formula & symmetry & functional & B$_{0}$ [GPa] \\
\hline
Er$_{4}$BiS$_{2}$ & Cmcm & ML-r2SCAN & 83 \\
Ti$_{4}$MgZn$_{2}$Cu & R-3m & ML-r2SCAN & 106 \\
KPb4S5 & I4/m & ML-r2SCAN & 47.5 \\
Ti$_{7}$V$_{8}$SiO$_{28}$ & P1 & ML-r2SCAN+U & 134 \\